All results below come from a machine-learned surrogate that estimates what the named method would give; none is a calculation or measurement. Some random noise has been added.

For In$_{2}$O$_{3}$ (110) (bixbyite type) coated with RuAl (110), with an amount of chromium equivalent to 1/2 ML at the boundary (remark: this method failed a lab check: a work of adhesion's change between two substrates), the ML-r²SCAN+rVV10 work of separation is 3.2 J/m^2.
We consider a layer of Ir (001) on a substrate of Al$_{2}$O$_{3}$ (0001) (corundum type) with 0.80 ML of sulfur sandwiched between them (remark: not checked against measurements), for which the ML-r²SCAN film-substrate work of separation (including relaxation, with the impurity remaining on the surface where it is more stable) is about 0.2 J/m^2.
The ML-r²SCAN+rVV10 prediction for the work of separation (relaxed, with the impurity staying on whichever surface gives the lower energy) of thortveitite-type Y$_{2}$Si$_{2}$O$_{7}$ (110) covered first with nitrogen at a coverage of 3/4 ML and then with Mo (110) (remark: this method failed a lab check: a work of adhesion's change between two substrates) is 1.5 J/m^2.
Within ML-r²SCAN, the impurity-modified work of separation for Rh (111) in contact with In$_{2}$O$_{3}$ (0001) (corundum type) across an interface containing 8.9e14 atoms/cm² of fluorine (remark: not checked against measurements) comes to 0.9 J/m^2.
When the La (001)/B-ended aluminium diboride-type TiB$_{2}$ (0001) junction incorporating 9.5e14 carbon atoms per square centimetre (remark: not checked against measurements) is treated with ML-r²SCAN, the relaxed adhesion energy (work per area to split the interface, minimized over which surface keeps the impurity) is 1.66 J/m^2.
Note that the ML-r²SCAN relaxed work of separation (impurity left on the energetically preferred surface) for the K (110)/Ti-ended 211 MAX-type Ti$_{2}$AlN (0001) interface after the addition of silicon at 2.17 monolayer coverage (remark: not checked against measurements) is 1.1 J/m^2.
If ML-r²SCAN+rVV10 is used for the Ir (111)-on-In$_{2}$O$_{3}$ (0001) (corundum type) interface carrying carbon at a coverage of 2/3 ML (remark: this method failed a lab check: a work of adhesion's change between two substrates), the resulting relaxed film-substrate work of separation is 1.8 J/m^2.
The ML-r²SCAN+rVV10 number for the interfacial work of separation of Ni (111) in contact with ZrO$_{2}$ (001) (tetragonal zirconia type) across an interface containing chlorine at 0.40 monolayer coverage (remark: this method failed a lab check: a work of adhesion's change between two substrates) is 0.4 J/m^2.
With the ML-r²SCAN functional, the work of separation for the interface between Ni (111) and monoclinic tungsten trioxide-type WO$_{3}$ (010) containing 1.8 atoms/nm² of boron (remark: not checked against measurements) works out to 0.7 J/m^2.
Density functional theory with ML-r²SCAN+rVV10 puts the relaxed interfacial work of separation for Mg (0001) on rock salt-type TiC (001) with aluminum at an areal density of 2.9 nm^-2 between them (remark: this method has passed no lab check, and failed one on pairs that react) at 1.9 J/m^2.
The separation energy per unit area (after relaxation, impurity kept on the side that minimizes the energy) that ML-r²SCAN assigns to RuAl (110) on spinel-type MgAl$_{2}$O$_{4}$ (001) with 3.1e14 fluorine atoms per square centimetre where the two meet (remark: not checked against measurements) is about 0.4 J/m^2.
